According to ML-r2SCAN shifted to the HSE06 gap, Al6NdO13Sb [P1] has an efficiency of an ideal solar cell 0.5 μm thick by direct absorption of 0.0 %. At the ML-r2SCAN shifted to the HSE06 gap level, ILi2O6Rb3 [C2/m] shows an efficiency of an ideal solar cell 0.5 μm thick by direct absorption of 0.0 %. At the ML-r2SCAN+rVV10 shifted to the HSE06 gap level, ZrZn6C4N6O3 [P42/nnm] shows an efficiency of an ideal solar cell 0.5 μm thick by direct absorption of 0.4 %. According to ML-r2SCAN+rVV10 shifted to the HSE06 gap, Br4Cl2Rb2S [P21/m] has an efficiency of an ideal solar cell 0.5 μm thick by direct absorption of 7.3 %. According to ML-r2SCAN+U shifted to the HSE06 gap, CaNiO9P2Ta [C2] has an efficiency of an ideal solar cell 0.5 μm thick by direct absorption of 1.8 %. According to ML-r2SCAN shifted to the HSE06 gap, NS2ScSi [Cmcm] has an efficiency of an ideal solar cell 0.5 μm thick by direct absorption of 6.2 %. At the ML-r2SCAN+rVV10 shifted to the HSE06 gap level, AsNa2SbSe4 [P2/m] shows an efficiency of an ideal solar cell 0.5 μm thick by direct absorption of 17.6 %. According to ML-r2SCAN+rVV10 shifted to the HSE06 gap, BeCs5O2S [P212121] has an efficiency of an ideal solar cell 0.5 μm thick by direct absorption of 12.9 %. At the ML-r2SCAN+rVV10 shifted to the HSE06 gap level, Li2SrCeCl8 [Cmmm] shows an efficiency of an ideal solar cell 0.5 μm thick by direct absorption of 4.6 %. According to ML-r2SCAN+U shifted to the HSE06 gap, Cr2CuNiO8 [C2/m] has an efficiency of an ideal solar cell 0.5 μm thick by direct absorption of 6.4 %. According to ML-r2SCAN shifted to the HSE06 gap + spin-orbit coupling, Ag2O11Ta4 [C2/c] has an efficiency of an ideal solar cell 0.5 μm thick by direct absorption of 0.5 %. At the ML-r2SCAN shifted to the HSE06 gap level, RbCrO3Cl [P21/c] shows an efficiency of an ideal solar cell 0.5 μm thick by direct absorption of 0.1 %. According to ML-r2SCAN+rVV10 shifted to the HSE06 gap, BrCs2I5Re [I4mm] has an efficiency of an ideal solar cell 0.5 μm thick by direct absorption of 11.5 %. At the ML-r2SCAN+rVV10 shifted to the HSE06 gap level, C30H32N6NiO4Al2S4 [P-1] shows an efficiency of an ideal solar cell 0.5 μm thick by direct absorption of 1.7 %. According to ML-r2SCAN+rVV10 shifted to the HSE06 gap, AlKS4Sn [I-4] has an efficiency of an ideal solar cell 0.5 μm thick by direct absorption of 0.1 %. At the ML-r2SCAN+rVV10 shifted to the HSE06 gap level, K3LaBi2S6 [C2/m] shows an efficiency of an ideal solar cell 0.5 μm thick by direct absorption of 2.3 %.